Formula, Theory, Electron Schottky barrier [eV]
In(101) on Si-ended La2SiO5(010) (X1 oxyorthosilicate structure), ML-r2SCAN+rVV10 with HSE06 band edges, 1.96
Pd (111) on a β-silicon nitride-structured Si₃N₄ (0001) substrate, ML-r2SCAN+rVV10 with HSE06 band edges, 4.22